Neural-network predictions:

LaCrIn2Se4 in P21/m by ML-r²SCAN+rVV10 → first-moment Debye temperature 221 K